Estimated by a model fitted to DFT

surrogate r²SCAN+rVV10 run on cubic NbO(100)/cubic Pd13Te3(100) junction finished: work of separation = 3.33 J/m²
surrogate r²SCAN+rVV10 run on Fm-3m ZrB12(100) on P4/mmm CoPt(100) finished: work of separation = 4.87 J/m²
surrogate r²SCAN+rVV10 run on cubic MgAg(100)/cubic NbN(100) junction finished: work of separation = 1.29 J/m²
surrogate r²SCAN+rVV10 run on cubic CdS(110)/tetragonal Cu2ZnSiTe4(110) junction finished: work of separation = 0.71 J/m²
surrogate r²SCAN+rVV10 run on P2/c GdTaO4(010) on R-3m TlErS2(0001) finished: work of separation = 0.25 J/m²
surrogate r²SCAN+rVV10 run on cubic Nb(100)/hexagonal NbGe2(10-10) junction finished: work of separation = 4.13 J/m²
surrogate r²SCAN+rVV10 run on cubic MgAu(111)/tetragonal MnIr(112) junction finished: work of separation = 3.04 J/m²
surrogate r²SCAN+rVV10 run on orthorhombic LaRh(010)/rhombohedral Ba2NF(10-14) junction (remark: this method failed a lab check: work of separation) finished: work of separation = 1.32 J/m²
surrogate r²SCAN+rVV10 run on Ga(010) in contact with rock salt-type NbN(110) (remark: this method has passed no lab check, and failed one on pairs that react) finished: work of separation = 2.56 J/m²
surrogate r²SCAN+rVV10 run on cubic ZnGa2O4(110)/cubic HfO2(110) junction finished: work of separation = 1.99 J/m²
surrogate r²SCAN+rVV10 run on hexagonal Co(0001)/tetragonal InGaSb2(100) [zincblende (110)] junction (remark: this method failed a lab check: work of separation) finished: work of separation = 1.95 J/m²
surrogate r²SCAN+rVV10 run on cubic Pd3Sn(110)/orthorhombic Ru5Si3(110) junction finished: work of separation = 4.21 J/m²